Learned estimates of DFT results for known or invented materials.

ML-r2SCAN+rVV10 with HSE06 band edges run on Be3HgSe4 (P-43m), interstitial Se, in the growth that favours it most (remark: further charges may be stable) finished: formation energy with Fermi level at valence band top (charge +2) = 1.8 eV
ML-r2SCAN+rVV10 run on Tl2Ca2Se3 (C2/m) finished: predicted band gap with spin-orbit coupling = 1.3 eV
ML-r²SCAN run on amorphous Co0.67Fe0.14W0.06B0.13 alloy (remark: a learned potential made the glass) finished: mean bond length = 2.48 Å
ML-r2SCAN+rVV10 run on PbTiI6 (C2/c) finished: distance to the next conduction band = 0.0 eV
ML-r²SCAN run on TaFeRhIr (I-4m2) finished: states at the Fermi level = 0.54 per eV per atom
ML-r²SCAN run on Zr6Zn22N11 (R-3m) finished: bulk over shear modulus = 2.1
ML-r2SCAN+rVV10 run on SiF4 (Cmmm) finished: predicted band gap with spin-orbit coupling = 7.8 eV
ML-r²SCAN run on Ba2Ag2PoSF2 (P4mm) finished: cohesive energy with spin-orbit coupling = 4.1 eV/atom
ML-r2SCAN+rVV10 and r2SCAN run on ordered Mg0.9Hg0.1Se0.6S0.4 (Pmn2_1) finished: largest longitudinal d = 10 pC/N
ML-r²SCAN run on Ba2Ir2SiGe3 (Cm) finished: resistivity times mean free path = 21 ×10⁻¹⁶ Ω m²
ML-r2SCAN + spin-orbit coupling run on Cs3KTl8Cl16 (P21) finished: conduction spin splitting = 14 meV
ML-r²SCAN run on Ga2RhU (Cmcm) finished: longitudinal sound speed = 4.0 km/s
ML-r²SCAN run on Ba2IrAuGa (P4/nmm) finished: Poisson ratio = 0.30
ML-r²SCAN run on Na2TlGdCl6 (P2_1) finished: volume = 28 Å³/atom
ML-r²SCAN run on Y2LaAu6 (C2/m) finished: unscreened plasma energy of free electrons = 3.7 eV
ML-r2SCAN+rVV10 run on Ra8As5Se (I-4) finished: rms Fermi velocity = 1.6 ×10⁵ m/s
ML-r²SCAN run on Ba3MgAlZn4 (C2/m) finished: predicted band gap with spin-orbit coupling = 0.0 eV
ML-r²SCAN run on NiZnSnO4 (Imma), at a temperature of 300 K finished: isochoric heat capacity = 2.8 MJ/(m³ K)
ML-r²SCAN run on Sr3MoO6 (P1) finished: gap slope with pressure = 7 meV/GPa
ML-r²SCAN run on Nb6ScAs2 (P-62m) finished: universal anisotropy index = 0.21
ML-r²SCAN run on SrSc2Al3Ag2 (I4mm) finished: cohesive energy = 3.6 eV/atom
ML-r2SCAN+rVV10 run on Mg2HfTe4 (C2/m), at a temperature of 300 K finished: lattice thermal conductivity = 1.6 W/(m K)
ML-r²SCAN run on Ba2OS (Cm) finished: electron polaron binding = 106 meV
ML-r2SCAN+U run on SrNi3O7 (Pnma), at a temperature of 300 K finished: lattice thermal conductivity in 100 nm grains = 8 W/(m K)